# A fitted model's guesses for materials that may not exist (not first-principles results)

We ran ML-r2SCANh on BiRhO4 (I41md, no. 109) and found that its predicted band gap is 0.05 eV.
We ran ML-r2SCAN+rVV10 on Pt3Ni6Mn (Cmmm, no. 65) and found that its predicted band gap is 0.00 eV.
When CaZn2 (P6/mmm, no. 191) is calculated with ML-r²SCAN, the predicted band gap is 0.00 eV.
We ran ML-r2SCANh on Rh8Ge7CAs12P4 (P1) and found that its predicted band gap is 0.44 eV.
We ran ML-r²SCAN on Zr2Cu5Sn6Pd6W (Cmmm, no. 65) and found that its predicted band gap is 0.00 eV.
We ran ML-r²SCAN on IrPt2Cu (R-3m, no. 166) and found that its predicted band gap is 0.00 eV.
We ran ML-r2SCAN+rVV10 on C2H8NNaO6P2 (P-1, no. 2) and found that its predicted band gap is 6.08 eV.
When Cu6TiWSe8 (Cmm2) is calculated with ML-r2SCAN+rVV10, the predicted band gap is 1.15 eV.
We ran ML-r2SCAN+rVV10 on Al2SbTe4 (P622, no. 177) and found that its predicted band gap is 1.35 eV.
We ran ML-r²SCAN on La2Ni2Ga (Immm, no. 71) and found that its predicted band gap is 0.00 eV.
We ran ML-r²SCAN on TiNb3PSN2 (P-6m2, no. 187) and found that its predicted band gap is 0.00 eV.
We ran ML-r²SCAN on KMnScS3 (Cmcm) and found that its predicted band gap is 1.78 eV.